Neural-network predictions for possibly hypothetical materials (not first-principles results).

Calculations on AlScCu (P4/nmm) with ML-r2SCAN meta-GGA yield a resistivity times mean free path of 14.5 ×10⁻¹⁶ Ω m².